Estimates for ideal, clean interfaces

When Mg(10-11) on YZn(100) is calculated with surrogate r²SCAN+rVV10, the work of separation per unit area is 1.93 J m⁻².
We ran surrogate r²SCAN+rVV10 on Yb(110) on Li₂Se(111) (remark: this method failed a lab check: work of separation) and found that its work of separation per unit area is 0.64 J m⁻².
When P63/mmc Hf(10-11) on Cmcm SnSe(010) is calculated with surrogate r²SCAN+rVV10 (remark: this method failed a lab check: work of separation), the work of separation per unit area is 2.71 J m⁻².
When Im-3m Nb(100) on F-43m Li2AgSb(100) is calculated with surrogate r²SCAN+rVV10 (remark: this method failed a lab check: work of separation), the work of separation per unit area is 2.07 J m⁻².
We ran surrogate r²SCAN+rVV10 on B₁₃C₂(0001) on HoRh(111) and found that its work of separation per unit area is 4.1 J m⁻².
We ran surrogate r²SCAN+rVV10 on Pm-3m ThTe(110) on P63mc AlN(11-20) (remark: this method failed a lab check: work of separation) and found that its work of separation per unit area is 1.23 J m⁻².
When FeB(001) on Ru₂Si(010) is calculated with surrogate r²SCAN+rVV10, the work of separation per unit area is 3.88 J m⁻².
When RuAl(100) on Ir₄Si₅(001) is calculated with surrogate r²SCAN+rVV10, the work of separation per unit area is 6.26 J m⁻².
We ran surrogate r²SCAN+rVV10 on Sn(100) on Hf₃AlN(001) and found that its work of separation per unit area is 2.43 J m⁻².
We ran surrogate r²SCAN+rVV10 on Hf₅Ge₃(10-10) on MgSe(100) (remark: this method failed a lab check: work of separation) and found that its work of separation per unit area is 1.74 J m⁻².
When P-421c Pd4Se(100) on Pnma LaYO3(110) is calculated with surrogate r²SCAN+rVV10 (remark: this method failed a lab check: work of separation), the work of separation per unit area is 1.46 J m⁻².
When I41/amd YSi2(101) on Pmn21 Cu2CdSiS4(010) is calculated with surrogate r²SCAN+rVV10 (remark: this method failed a lab check: work of separation), the work of separation per unit area is 0.98 J m⁻².